Task: estimate the ML-r²SCAN result for LaZr2Pd9 (P4/mmm, tetragonal).
Answer: predicted E_gap 0.00 eV

Q: What does ML-r²SCAN+rVV10 give for NaRh2(OH)6Br (P6_3/mcm, hexagonal) (remark: without LO-TO splitting)?
A: The maximum zone-center phonon frequency (no LO-TO splitting) is 3564 cm⁻¹.

Task: estimate the ML-HSE06 + SOC result for the junction between AlGaAs (Al fraction 0.625) and AlAsP (P fraction 0.5625) (substrate: InP(001)) (remark: this method failed a lab check).
Answer: conduction band offset (second layer relative to the first layer) -0.36 eV

Task: estimate the ML-r²SCAN result for ordered Zr2Ge0.5Si0.5 (P4/mcc, tetragonal).
Answer: predicted E_gap 0.00 eV